Machine-learning estimates, not calculations

1. R-3m Sb2Te3(0001) on R-3m YOF(0001): ML-predicted r2SCAN+rVV10 separation work 0.24 J/m²